# Output of a DFT surrogate for known or invented materials (not first-principles results)

Re(0001) on TiO2-ended SrTiO3(001) (cubic perovskite structure) by ML-r2SCAN+rVV10 with HSE06 band edges → barrier height Φ_Bn 0.3 eV
junction between InxGa1−xP (x = 0.5) and Al0.875Ga0.125As0.8125P0.1875 grown on GaAs(001) by ML-HSE06 with spin–orbit coupling (remark: this method failed a lab check) → valence band lineup (In0.5Ga0.5P measured from Al0.875Ga0.125As0.8125P0.1875) 0.1 eV